{"formula": "La0.74Al0.26Ox glass", "xc": "ML-r²SCAN+rVV10", "remark": "a learned potential made the glass", "mass density (ρ) [g/cm^3]": 5.7}